Machine-learning estimates for materials that may not exist:

We ran ML-r2SCAN on IrSc₂O₆ (No. 150) and found that its incompressibility is 170 GPa.